Properties predicted by machine learning for known or invented materials (not first-principles results).

Crystal & Symmetry & Theory & Static ε$_{r}$ \\
\hline
Sr2AlSbO6 & P21/c & ML-r2SCAN & 16.6 \\
Sn2VF6 & P42/mnm & ML-r²SCAN+U and HSE06 & 14.5 \\